Estimates, from a fitted model

Table. ML-estimated thermal conductivity [W/(cm K)].
TbAs3O9: 0.036
MoMgY2O6: 0.039
Zn0.24Mn2.76O4: 0.042
Y0.11Al0.89N: 0.059
CuInSe0.98Te0.02Cl2: 0.012
Pr3Si2Rh3Se3O22: 0.024
InScSr3Sb4: 0.010
IrTeH2O6: 0.048